Machine-learning estimates, not calculations

Pm-3m ScRh3 (110) on top of Fm-3m Na2S (111) by estimated r2SCAN+rVV10 (remark: this method failed a lab check: work of separation) -> work of separation 1.19 J/m^2
Pmn2_1 TaIrTe4 (001) on top of Pmn2_1 Cu2MgSiS4 (010) by estimated r2SCAN+rVV10 (remark: this method failed a lab check: work of separation) -> work of separation 0.38 J/m^2
Fd-3m MgRh2O4 (100) on top of I-4 ZnIn2Te4 (100) by estimated r2SCAN+rVV10 -> work of separation 1.49 J/m^2
HfSi (210)–Cu (111) interface by estimated r2SCAN+rVV10 (remark: this method has passed no lab check, and failed one on pairs that react) -> work of separation 2.98 J/m^2
Fd-3m LaPt2 (110) on top of P-3m1 SrMg2Bi2 (10-11) by estimated r2SCAN+rVV10 (remark: this method failed a lab check: work of separation) -> work of separation 1.57 J/m^2
Fm-3m Co2FeAl (100) on top of Pmn2_1 Te2SO7 (010) by estimated r2SCAN+rVV10 (remark: this method failed a lab check: work of separation) -> work of separation 0.76 J/m^2
P4/nmm ZrS (001) on top of Pbam Pb3O4 (100) by estimated r2SCAN+rVV10 (remark: this method failed a lab check: work of separation) -> work of separation 1.29 J/m^2
P6/mmm LaCu2 (10-11) on top of F-43m VFeSb (110) by estimated r2SCAN+rVV10 (remark: this method failed a lab check: work of separation) -> work of separation 2.58 J/m^2
Pa-3 SrN2O6 (100) on top of Cmce Bi2TeO6 (010) by estimated r2SCAN+rVV10 -> work of separation 0.65 J/m^2
P6_3/mmc CrSb (0001) on top of P6_3/mmc Ti3Al (10-10) by estimated r2SCAN+rVV10 -> work of separation 3.04 J/m^2
R-3 CaMgC2O6 (10-11) on top of P-31m PbSb2O6 (11-20) by estimated r2SCAN+rVV10 -> work of separation 0.79 J/m^2
P-3m1 Sc2C (0001) on top of Fm-3m NdS (100) by estimated r2SCAN+rVV10 -> work of separation 1.41 J/m^2